Machine-learning estimates for real and hypothetical materials (not first-principles results):

[ML-r2SCAN+rVV10] C12H8ClN3OS [P-1, no. 2]: CBM effective mass = 6 m₀
[ML-r2SCAN meta-GGA] Ra5Ru3O12 [Pnma, no. 62]: CBM effective mass = 12 m₀